Approximate values from a learned model for real and hypothetical materials (not simulated directly)

ML-r2SCAN run on TlBa3N3 (space group P63/m), (10-11)-oriented surface, from the bulk band edges finished: ionisation energy = 2.4 eV
ML-HSE06 run on InAl4Sb5 (space group I-4), (100) surface, from the bulk band edges finished: ionisation energy = 5.2 eV
ML-r2SCAN run on BaTiO3 (space group Imma), (121) surface, from the bulk band edges finished: ionisation energy = 6.1 eV
ML-r2SCAN+U run on calcium hydroxychloride (space group P63mc), (21-30)-oriented surface, from the bulk band edges finished: ionisation energy = 7.2 eV